A fitted model's guesses (not first-principles results):

ML-r2SCAN predicts that Cd8 Ho3 (R-3m, #166) has an electrical resistivity at 300 K of 36.0 μΩ-cm.
ML-r2SCAN predicts that Ag1 Mn1 S2 (P63/mmc, #194) has an electrical resistivity at 300 K of 86 μΩ-cm.
ML-PBEsol + SOC predicts that In3 La2 (P4/mbm, #127) has an electrical resistivity at 300 K of 99 μΩ-cm.
ML-r2SCAN predicts that C1 Hf2 Sn1 (P63/mmc, #194) has an electrical resistivity at 300 K of 14.9 μΩ-cm.
ML-r2SCAN gives Ba2Cu2In (P-31m) an electrical resistivity at 300 K of 69 μΩ-cm.
ML-r2SCAN gives In1 Ni1 Ti1 (Pnma, #62) an electrical resistivity at 300 K of 78 μΩ-cm.
ML-r2SCAN predicts that Ba3 Pt3 Zn1 (Cmcm, #63) has an electrical resistivity at 300 K of 66 μΩ-cm.
ML-r2SCAN predicts that Ag1 Ga1 Sn7 (P-43m, #215) has an electrical resistivity at 300 K of 40.4 μΩ-cm.
ML-PBEsol + SOC gives In6 Mg1 Sn2 (P-3m1, #164) an electrical resistivity at 300 K of 24.2 μΩ-cm.
ML-r2SCAN predicts that Ag2 Ca1 (Imma, #74) has an electrical resistivity at 300 K of 7.6 μΩ-cm.
ML-r2SCAN gives Ag1 La3 Zn1 (Cmcm, #63) an electrical resistivity at 300 K of 104 μΩ-cm.
ML-r2SCAN predicts that N4 Tb3 Zr2 (C2/m, #12) has an electrical resistivity at 300 K of 44.4 μΩ-cm.